Estimates, from a fitted model

Columns: ML-estimated energy gap [eV]; ML-estimated electronic dielectric constant; ML-estimated Debye temperature [K]
SnS1.75Se0.25 is 1.93 7.1 227
KGaTe2 is 1.65 6.5 164
CsPbI1.68Br1.32 is 2.09 4.6 110
Ge0.8Ba0.2S is 2.09 8 248
CrS0.99Se0.01Br is 1.48 7.1 244
Sn0.9Ge0.1Se is 0.84 17 190
Mg2Sn2PAs3 is 1.35 9 278
AsSI0.92Br0.08 is 2.02 7.7 152
SrHf0.9Ti0.1O3 is 4.82 4.1 483
KB0.5Fe0.5O2 is 2.60 3.0 378
Sr4As2Se (space group I-42d) is 1.45 7.2 241
MgBH5 is 6.81 2.7 512
CrTa0.85Sb0.15O4 (space group P42/mnm, tetragonal) is 2.86 4.9 542
AgBiP1.9Ge0.1Se6 (space group R-3, rhombohedral) is 1.41 10 169
La0.99Ce0.01I3 is 3.26 5.3 144
NiIrO3 is 0.64 10 385
Cs2Cu2GeSe4 is 2.00 5.4 175
PrNd2CoO6 is 1.96 4.9 406
Co4Bi5InS11 is 0.67 13 227
La0.38Y0.62H3 is 2.29 7.5 458
MnAlGaTe4 is 1.77 7.8 198
K2Sr0.85Ba0.15Ta2O7 is 3.79 3.8 418
HfS0.3Se1.7 is 1.24 9 197
KCdSiO3F is 5.16 2.5 367